Output of a DFT surrogate for real and hypothetical materials (not calculations).

compound; symmetry; functional; average speed of sound [km s⁻¹]
Zr2Ni3Pt3; Pmmm; ML-r2SCAN; 3.00
Nb3HfV; C2/m; ML-r2SCAN; 2.23
F2ORb4; I4/mmm; ML-r2SCAN+rVV10; 1.90
ZrTe3B4; P63/m; ML-r2SCAN; 2.62